Approximate values: calculated results with some random noise added.

The approximate r²SCAN data give the top of the highest hop in which the guest moves for Va_La-mediated Fe_La diffusion in hexagonal La2O3 (P-3m1, -3 charge state, unpaired electrons: 5) as about 1.8 eV.
If approximate r2SCAN+rVV10 with HSE06 band edges is used for CuSe2(010) on top of trigonal GeO2(10-10) (remark: this method failed a lab check: a barrier's change between two metals on one substrate), the resulting hole barrier is 3.7 eV.
Note that the approximate r2SCAN+rVV10 with HSE06 band edges hole barrier for YCu5(10-10) on top of BaZrO3(100) (remark: this method failed a lab check: a barrier's change between two metals on one substrate) is about 4.45 eV.
The approximate r2SCAN+rVV10 with HSE06 band edges functional places the electron barrier for ThN(111) on top of Al4C3(0001) (remark: this method failed a lab check: a barrier's change between two metals on one substrate) at 0.46 eV.
For arsenic occupying Ge or Si lattice sites at the interface of Si0.75Ge0.25 on (110)-oriented silicon (impurity sheet density 1.19×10¹⁴ cm⁻²) (remark: the alloy is an ordered stand-in), the segregation energy (from the interior of Si) at the approximate HSE06 level of theory is about 0.02 eV.
Q: What is the approximate HSE06 binding energy (positive if they attract) (Mg_Al(-1) + v_Al(-1) → Mg_Al–v_Al(-2)) for Mg incorporated on the Al sublattice neighboring a vacant Al site in θ-Al2O3 (C2/m) (remark: Mg_Al–v_Al can rearrange into a lower defect)? A: about -0.55 eV.
For Va_Ta-mediated Ru_Ta diffusion in WC-type TaN (P-6m2) (remark: 2 of the search's elastic bands or relaxations gave no result, which could hide a lower path), the top of the highest hop in which the guest moves expected from approximate r²SCAN is 3.07 eV.
For the binding energy (positive if they attract) (Zn_Ga(-1) + Zn_Ga(0) → Zn_Ga–Zn_Ga(-1)) for a Zn-on-Ga antisite defect neighboring a Zn-on-Ga antisite defect in InGaZnO4 (P2/m, ordered alloy structure), the approximate HSE06 value is -0.08 eV.
This section concerns Li on Zn's site next to Mg on Zn's site in wurtzite ZnO (P63mc) (remark: Li_Zn probably holds its hole too weakly here), whose binding energy (positive if they attract) (Li_Zn(-1) + Mg_Zn(0) → Li_Zn–Mg_Zn(-1)) in approximate r²SCAN is -0.29 eV.
For CoMo on top of a-ZrO2 (remark: a learned potential made the glass), the unrelaxed work of separation at the approximate r²SCAN level of theory is about 2.29 J/m².
Question: For 1L-HfSSe/1L-CdI2, what is the electron barrier from the lower sheet into the upper in approximate r2SCAN+rVV10 with HSE06 band edges? Answer: about -0.8 eV.
The entry for C on Si's site next to interstitial F in alpha-quartz SiO2 (P3221) (remark: some electrons of C_Si–F_i(-3) may be the host's own; C_Si–F_i(-3) may not be converged; C_Si–F_i can rearrange into a lower defect; some electrons of C_Si(-2) may be the host's own; the host may rearrange around C_Si(-2); F_i can rearrange into a lower defect) records the approximate r²SCAN binding energy (positive if they attract) (C_Si(-2) + F_i(-1) → C_Si–F_i(-3)) as about -0.80 eV.
Note that the approximate PBE0 transition level above valence band (+1/0) for Na incorporated on the Ca sublattice neighboring O incorporated on the F sublattice in fluorite CaF2 (remark: the host may rearrange around Na_Ca–O_F(+1); the host may rearrange around Na_Ca–O_F(0)) is about 2.25 eV.
The approximate r²SCAN number for the top of the highest hop in which the guest moves of Sb migration by the vacancy mechanism in SiC (P63mc, 4H, on Si's site, paired with a vacancy of Si, charge +1, unpaired electrons: 2) is about 5.45 eV.
Question: For vacancy-mediated vanadium diffusion on the Ag sublattice in fcc Ag (Fm-3m), what is the activation energy of diffusion in approximate r²SCAN? Answer: about 1.61 eV.
In this work, the conduction offset (film less substrate) for Bi2O2Te(112) on top of Bi2O3(010) at the approximate r2SCAN+rVV10 with HSE06 band edges level is -0.92 eV.
The transition level above valence band (+1/-1) for Al incorporated on the Si sublattice neighboring a vacant O site in low quartz (SiO2), according to approximate HSE06, is about 4.2 eV.
For O on F's site next to O on F's site in CaF2 (Fm-3m), the transition level below conduction band (+2/+1) expected from approximate HSE06 is 7.1 eV.
